ML-r2SCAN meta-GGA gives YCoGa₃Ge (Cmcm) a bulk modulus of 98 GPa.